Approximate values: calculated results with some random noise added.

For the In0.1875Al0.8125As0.5P0.5/In0.3125Al0.6875As0.3125P0.6875 heterojunction, coherently strained to (110)-oriented AlAs0.9375Sb0.0625, we find the approximate HSE06 with spin–orbit coupling band offset VBM(In0.1875Al0.8125As0.5P0.5) − VBM(In0.3125Al0.6875As0.3125P0.6875) to be 0.4 eV.
Modelling the GaN–a-SiO0.8N0.8 interface (remark: a learned potential made the glass) with approximate r2SCAN with hybrid band edges, one finds that the valence band offset (barrier for holes) is 0.76 eV.
Turning to diffusion of Zr-site La via Zr vacancies in monoclinic ZrO2 (net charge -5), the approximate DFT-HSE06 highest TS energy among impurity hops amounts to about 2.80 eV.
The approximate r2SCAN+rVV10 with HSE06 band edges result for the band offset CBM(Ba3As14) − CBM(PtS) of the monoclinic Ba3As14 (010)/tetragonal PtS (101) interface is 0.3 eV.
The approximate DFT-r2SCAN ΔE_seg (Si0.5Ge0.5 bulk → interface) for Si0.5Ge0.5 on (110) Si with Te substitution for either Ge or Si at the interface (0.6×10¹⁴ cm⁻²) (remark: the alloy is an ordered stand-in) is 0.08 eV.
Approximate r2SCAN with HSE06 band edges | ZnS (110) contacted by Gd (remark: this method failed a lab check: a barrier's change between two contacts on one III–V crystal; this method failed a lab check: a barrier's change between two nitrides or other such compounds on Si or Ge; 4f levels left out) | p-type Schottky barrier height | about 2.95 eV
In the case of a defect pair of F on the O site and Y on the Al site in α-Al2O3, the ε(+1/−1) − E_v from approximate DFT-HSE06 is about 6.74 eV.
We consider S substituting for Ge or Si at the Si/Si0.75Ge0.25(001) interface (0.83×10¹⁴ cm⁻²) (remark: the alloy is an ordered stand-in), for which the approximate DFT-r2SCAN dopant segregation energy (interface minus Si bulk) is 0.0 eV.
Approximate DFT-r2SCAN predicts the 3D migration barrier for Li_{i} migration in tetragonal TiSrO3 (singly positive) to be 0.43 eV.
Approximate DFT-r2SCAN puts the pairing energy (> 0 is attractive) for As_{Ge}⁻¹ + As_{Ge}⁺¹ → (As_{Ge}-As_{Ge})⁰ for a defect pair of As on the Ge site and As on the Ge site in argutite (GeO2) at 0.57 eV.
